All results below come from a machine-learned surrogate that estimates what the named method would give; none is a calculation or measurement. Some random noise has been added.

With estimated r2SCAN, the work of separation for the Mo(110)/antifluorite-type Na2O(111) stack with 1.2e15 atoms/cm² of O between the layers (remark: not checked against measurements) is 0.88 J/m².
The estimated r2SCAN segregation energy (final minus initial energy as the dopant leaves the semiconductor interior for the best interface site) for the W interstitial sitting between the Lu5Si3 film and the Ge(001) surface (remark: an idealized interface) is -3.6 eV.
We consider a single Nb interstitial next to substitutional Mg on the Mo site in bulk 2H-MoS2, for which the estimated HSE06 defect binding energy (pair and separate parts all uncharged, positive means bound) is 4.5 eV.
Modelling an interface between Sc5Si3 (Mn5Si3 type) and Ge(001) containing substitutional P (remark: an idealized interface) with estimated r2SCAN, one finds that the segregation energy (energy change on moving the dopant from inside the semiconductor to its most stable interface site) is -2.03 eV.
With estimated r2SCAN+rVV10, the interfacial work of separation for a layer of Ir(111) on a substrate of B-ended VB2(0001) (aluminium diboride structure) with 5.6 atoms of Cl per square nanometre sandwiched between them (remark: this method has passed no lab check, and failed one on pairs that react) is about 0.3 J/m².
The entry for the Cl interstitial paired with interstitial Co at nearest-neighbour distance in Si (Fd-3m) records the estimated HSE06 defect-pair binding energy (all species neutral, positive for attraction) as about 0.6 eV.
